Estimated by a model fitted to DFT

compound; method; remark; W_sep [J/m^2]
orthorhombic Nb3B4(001) on tetragonal InGaAs2(100) [zincblende (110)]; ML-r2SCAN+rVV10; this method failed a lab check: work of separation; 2.63
tetragonal K2PdCl4(001) on cubic PbS(110); ML-r2SCAN+rVV10; -; 0.37